{"formula": "hexagonal MoP(10-10) on a monoclinic ScAl3N4(010) [wurtzite (11-20)] substrate", "xc": "ML-r²SCAN+rVV10 with HSE06 band edges", "remark": "this method failed a lab check", "electron Schottky barrier [eV]": 1.97}
{"formula": "cubic Pt(111) on an orthorhombic RuSb2(101) substrate", "xc": "ML-r²SCAN+rVV10 with HSE06 band edges", "remark": "this method failed a lab check", "electron Schottky barrier [eV]": 0.25}
{"formula": "cubic Al(100) on an orthorhombic Y3TaO7(010) substrate", "xc": "ML-r²SCAN+rVV10 with HSE06 band edges", "remark": "this method failed a lab check", "electron Schottky barrier [eV]": 1.16}
{"formula": "tetragonal Ti5Si4(001) on an orthorhombic AgCd2GaS4(100) substrate, coincidence cell 2", "xc": "ML-r²SCAN+rVV10 with HSE06 band edges", "remark": "this method failed a lab check", "electron Schottky barrier [eV]": 0.37}
{"formula": "cubic NiSi2(111) on an orthorhombic Mg2SiO4(100) substrate", "xc": "ML-r²SCAN+rVV10 with HSE06 band edges", "remark": "this method failed a lab check", "electron Schottky barrier [eV]": 2.89}
{"formula": "trigonal Ta2N(11-2-1) on a rhombohedral GeSb2Te4(0001) substrate", "xc": "ML-r²SCAN+rVV10 with HSE06 band edges", "remark": "this method failed a lab check", "electron Schottky barrier [eV]": -0.02}
{"formula": "cubic NbRh3(110) on a tetragonal CuAlTe2(110) substrate", "xc": "ML-r²SCAN+rVV10 with HSE06 band edges", "remark": "this method failed a lab check", "electron Schottky barrier [eV]": 1.43}
{"formula": "hexagonal C(0001) on a tetragonal NbBO4(110) substrate", "xc": "ML-r²SCAN+rVV10 with HSE06 band edges", "remark": "this method failed a lab check", "electron Schottky barrier [eV]": 0.44}
{"formula": "cubic ErMg(110) on a hexagonal Si3N4(10-10) substrate", "xc": "ML-r²SCAN+rVV10 with HSE06 band edges", "remark": "this method failed a lab check; 4f levels left out", "electron Schottky barrier [eV]": 3.08}
{"formula": "hexagonal TaS2(0001) on a cubic BAs(111)A substrate, coincidence cell 2", "xc": "ML-r²SCAN+rVV10 with HSE06 band edges", "remark": "this method failed a lab check", "electron Schottky barrier [eV]": 1.05}
{"formula": "P-6m2 WC(11-20) on P-3m1 MgAl2C2(0001)", "xc": "ML-r²SCAN+rVV10 with HSE06 band edges", "remark": "this method failed a lab check", "electron Schottky barrier [eV]": 1.48}
{"formula": "cubic Pt(111) on a cubic ZrOS(110) substrate", "xc": "ML-r²SCAN+rVV10 with HSE06 band edges", "remark": "this method failed a lab check", "electron Schottky barrier [eV]": 1.55}
{"formula": "cubic Cu(110) on a cubic VFeSb(110) substrate", "xc": "ML-r²SCAN+rVV10 with HSE06 band edges", "remark": "this method failed a lab check", "electron Schottky barrier [eV]": 0.72}
{"formula": "P63/mmc PtSb(10-10) on R-3m CuGaO2(11-20)", "xc": "ML-r²SCAN+rVV10 with HSE06 band edges", "remark": "this method failed a lab check", "electron Schottky barrier [eV]": 1.39}
{"formula": "hexagonal Ti2AlC(0001) on a cubic YPtSb(110) substrate", "xc": "ML-r²SCAN+rVV10 with HSE06 band edges", "remark": "this method failed a lab check", "electron Schottky barrier [eV]": 0.63}
{"formula": "tetragonal CoPt(101) on a cubic BeTe(111)A substrate, coincidence cell 3", "xc": "ML-r²SCAN+rVV10 with HSE06 band edges", "remark": "this method failed a lab check", "electron Schottky barrier [eV]": 1.67}